Surrogate-model predictions

Formula  Functional  Remark  Result
Fm-3m PtSn2(111) on Fm-3m ScB12(111)  ML-estimated r2SCAN+rVV10  -  separation work 1.8 J m⁻²
film of lithium selenide (111) on BaCu2Se2(100)  ML-estimated r2SCAN+rVV10  -  separation work 0.86 J m⁻²
interface between lead(111) and titanium monoboride (101) (FeB structure)  ML-estimated r2SCAN+rVV10  this method has passed no lab check, and failed one on pairs that react  ideal work of separation (W_sep) 1.94 J m⁻²
film of MgPd(100) on calcium oxide (100)  ML-estimated r2SCAN+rVV10  this method failed a lab check: work of separation  separation work 0.92 J m⁻²
film of YPd3(100) on indium phosphide (110)  ML-estimated r2SCAN+rVV10  this method failed a lab check: work of separation  separation work 2.41 J m⁻²
interface between tantalum(110) and YB-terminated yttrium diboride (11−21) (aluminium diboride structure)  ML-estimated r2SCAN+rVV10  this method has passed no lab check, and failed one on pairs that react  ideal work of separation (W_sep) 4.01 J m⁻²
Pbcm CaNb2O4(100) on I-42d AgAlSe2(101)  ML-estimated r2SCAN+rVV10  -  separation work 1 J m⁻²
Pbam PbZrO3(001) on Pm-3m ScF3(100)  ML-estimated r2SCAN+rVV10  -  separation work 1.22 J m⁻²
film of niobium gallium carbide (0001) on hexagonal gallium nitride (11-20)  ML-estimated r2SCAN+rVV10  this method failed a lab check: work of separation  separation work 3.23 J m⁻²
film of Sr4As2O(001) on barium tritelluride (001)  ML-estimated r2SCAN+rVV10  -  separation work 0.74 J m⁻²
film of Ti6Ge5(010) on BaCu4S3(010)  ML-estimated r2SCAN+rVV10  this method failed a lab check: work of separation  separation work 1.18 J m⁻²
film of NbRu(101) on dihafnium sulfide (0001)  ML-estimated r2SCAN+rVV10  -  separation work 4.22 J m⁻²
film of indium nitride (11-20) on barium bismuthate (10-1)  ML-estimated r2SCAN+rVV10  -  separation work 1.4 J m⁻²
film of manganese aluminum (201) on monoclinic molybdenum dioxide (010)  ML-estimated r2SCAN+rVV10  -  separation work 2.48 J m⁻²
film of hafnium monosilicide (210) on potassium auride oxide (100)  ML-estimated r2SCAN+rVV10  this method failed a lab check: work of separation  separation work 0.83 J m⁻²
film of SrPd2(100) on LaRh2(100)  ML-estimated r2SCAN+rVV10  -  separation work 3.36 J m⁻²